Surrogate-model predictions

{"compound": "zinc-blende ZnS", "space_group": "F-43m", "system": "Hf hopping between interstitial positions, net charge 0", "method": "ML-estimated HSE06 hybrid DFT", "migration barrier [eV]": 1.32}
{"compound": "rhombohedral lithium metatantalate", "space_group": "R3c", "system": "Fe hopping between interstitial positions, triply positive", "method": "estimated HSE06 hybrid DFT", "migration barrier [eV]": 2.17}
{"compound": "wurtzite beryllium monoxide", "space_group": "P6_3mc", "system": "Mo hopping between interstitial positions, net charge 0", "method": "ML-predicted r2SCAN meta-GGA", "migration barrier [eV]": 1.79}
{"compound": "Y2O3", "space_group": "Ia-3", "system": "Co migration by the interstitial mechanism, bixbyite, charge +3", "method": "ML-predicted r2SCAN meta-GGA", "migration barrier [eV]": 1.67}
{"compound": "cuprite dicopper oxide", "space_group": "Pn-3m", "system": "F hopping between interstitial positions, singly positive", "method": "ML-r2SCAN meta-GGA", "migration barrier [eV]": 1.16}
{"compound": "GaN", "space_group": "P63mc", "system": "W migration by the vacancy mechanism, wurtzite, on Ga's site, paired with a vacancy of Ga, charge -3", "method": "surrogate r2SCAN meta-GGA", "migration barrier [eV]": 2.57}
{"compound": "SnO2", "space_group": "P42/mnm", "system": "Mn migration by the interstitial mechanism, rutile, charge 0", "method": "ML-estimated r2SCAN meta-GGA", "migration barrier [eV]": 0.36}
{"compound": "θ-aluminium oxide", "space_group": "C2/m", "system": "C hopping between interstitial positions, net charge +4", "method": "ML-HSE06 hybrid DFT", "migration barrier [eV]": 1.7}
{"compound": "GaP", "space_group": "F-43m", "system": "F migration by the vacancy mechanism, zinc-blende, on P's site, paired with a vacancy of P, charge -1", "method": "estimated r2SCAN meta-GGA", "migration barrier [eV]": 2.6}
{"compound": "YOF", "space_group": "R-3m", "system": "As migration by the interstitial mechanism, rhombohedral, charge +1", "method": "ML-predicted HSE06 hybrid DFT", "migration barrier [eV]": 1.43}
{"compound": "Ru", "space_group": "P63/mmc", "system": "Ba migration by the vacancy mechanism, hcp, on Ru's site, paired with a vacancy of Ru", "method": "surrogate r2SCAN meta-GGA", "migration barrier [eV]": 2.7}
{"compound": "diamond-cubic germanium", "space_group": "Fd-3m", "system": "diffusion of Ge-site Mo via Ge vacancies, singly positive", "method": "ML-estimated r2SCAN meta-GGA", "migration barrier [eV]": 1.48}
{"compound": "InP", "space_group": "F-43m", "system": "Zr migration by the interstitial mechanism, zinc-blende, charge +2", "method": "surrogate HSE06 hybrid DFT", "migration barrier [eV]": 1.47}
{"compound": "4H-carborundum", "space_group": "P6_3mc", "system": "diffusion of C-site Mo via C vacancies, doubly negative", "method": "estimated r2SCAN meta-GGA", "migration barrier [eV]": 4}
{"compound": "ordered ferroelectric Hf0.5Zr0.5O2", "space_group": "Pc", "system": "Fe hopping between interstitial positions, triply positive", "method": "ML-predicted r2SCAN meta-GGA", "migration barrier [eV]": 2.52}
{"compound": "zinc-blende gallium(III) antimonide", "space_group": "F-43m", "system": "Au hopping between interstitial positions, singly negative", "method": "estimated r2SCAN meta-GGA", "migration barrier [eV]": 0.61}
{"compound": "GaAs", "space_group": "F-43m", "system": "vanadium migration by the interstitial mechanism, zinc-blende, charge 0", "method": "estimated r2SCAN meta-GGA", "migration barrier [eV]": 1.13}
{"compound": "monoclinic hafnium dioxide", "space_group": "P2_1/c", "system": "diffusion of O-site N via O vacancies, singly negative", "method": "ML-r2SCAN meta-GGA", "migration barrier [eV]": 3.05}
{"compound": "wurtzite aluminium nitride", "space_group": "P6_3mc", "system": "Mn hopping between interstitial positions, doubly positive", "method": "surrogate r2SCAN meta-GGA", "migration barrier [eV]": 1.89}
{"compound": "CdTe", "space_group": "F-43m", "system": "Mn migration by the interstitial mechanism, zinc-blende, charge +1", "method": "surrogate HSE06 hybrid DFT", "migration barrier [eV]": 0.39}
{"compound": "monoclinic zirconium oxide", "space_group": "P2_1/c", "system": "Mo hopping between interstitial positions, net charge 0", "method": "surrogate HSE06 hybrid DFT", "migration barrier [eV]": 2.58}
{"compound": "fluorite-type calcium difluoride", "space_group": "Fm-3m", "system": "Ge hopping between interstitial positions, net charge 0", "method": "ML-r2SCAN meta-GGA", "migration barrier [eV]": 0.81}
{"compound": "tetragonal tin(II) oxide", "space_group": "P4/nmm", "system": "diffusion of O-site I via O vacancies, triply positive", "method": "ML-r2SCAN meta-GGA", "migration barrier [eV]": 1.77}
{"compound": "α-quartz germanium oxide", "space_group": "P3_121", "system": "N hopping between interstitial positions, singly positive", "method": "ML-predicted r2SCAN meta-GGA", "migration barrier [eV]": 1.36}